Surrogate-model predictions

compound & method & remark & work of separation [J/m²] \\
\hline
Fd$\bar{3}$m ZrW$_2$ (111)/P6$_3$/mmc Er (10$\bar{1}$0) stack & ML-r²SCAN+rVV10 & - & 3.89 \\
I4/mcm Ta$_2$Ni (110)/P$\bar{4}$2$_1$m AgYTe$_2$ (101) stack & ML-r²SCAN+rVV10 & this method failed a lab check: work of separation & 2.31 \\
TiAl-terminated Ti$_3$AlN (001) with an Al$_3$Sc (111) overlayer & ML-r²SCAN+rVV10 & this method has passed no lab check, and failed one on pairs that react & 2.51 \\
P-3m1 CaMg2Bi2(10-11) on R-3m Bi2Se3(0001) & ML-r²SCAN+rVV10 & - & 0.34 \\
I$\bar{4}$ Ni$_3$P (110)/Fm$\bar{3}$m Pd (111) stack & ML-r²SCAN+rVV10 & - & 3.21 \\
Li-terminated LiAlO$_2$ (101) with a K (110) overlayer & ML-r²SCAN+rVV10 & this method failed a lab check: a work of adhesion's change between two substrates & 0.38 \\
Pm$\bar{3}$m SrHg (111)/Fm$\bar{3}$m Pd (110) stack & ML-r²SCAN+rVV10 & - & 2.88 \\
Pm$\bar{3}$m ZrRu (100)/P6/mmm MgB$_2$ (10$\bar{1}$1) stack & ML-r²SCAN+rVV10 & - & 4.07 \\
rock salt-type TaN (110) with a Sr (111) overlayer & ML-r²SCAN+rVV10 & this method has passed no lab check, and failed one on pairs that react & 2.54 \\
Pm$\bar{3}$m Cu$_3$Au (100)/I4/mmm TiH$_2$ (101) stack & ML-r²SCAN+rVV10 & - & 2.57 \\
Fddd RuAl$_2$ (001)/P4$_2$/mnm MgF$_2$ (100) stack & ML-r²SCAN+rVV10 & - & 0.42 \\
Pm$\bar{3}$m LiTl (100)/P4/nmm BiOBr (001) stack & ML-r²SCAN+rVV10 & this method failed a lab check: work of separation & 0.74 \\
P21/m ZrTe3(001) on P21/c HfO2(111) & ML-r²SCAN+rVV10 & this method failed a lab check: work of separation & 0.44 \\
F$\bar{4}$3m ZnS (100)/Fm$\bar{3}$m Ar (111) stack & ML-r²SCAN+rVV10 & - & 0.13 \\
P6$_3$/mmc VP (10$\bar{1}$0)/P4/nmm BaHCl (101) stack & ML-r²SCAN+rVV10 & this method failed a lab check: work of separation & 0.49 \\
P4/mmm MnPt (110)/R$\bar{3}$m BaSiF$_6$ (11$\bar{2}$0) stack & ML-r²SCAN+rVV10 & this method failed a lab check: work of separation & 0.46 \\